Machine-learning estimates, not calculations

Calculations on YAlO3(010) with a Mo(110) overlayer with ML-estimated r2SCAN+rVV10 (remark: this method failed a lab check: a work of adhesion's change between two substrates) yield a W_sep of 2.77 J/m^2.